formula & symmetry & theory & B$_0$ [GPa] \\
\hline
monoclinic BaSi(NbO$_4$)$_2$ & C2/m & ML-r²SCAN+rVV10 & 68 \\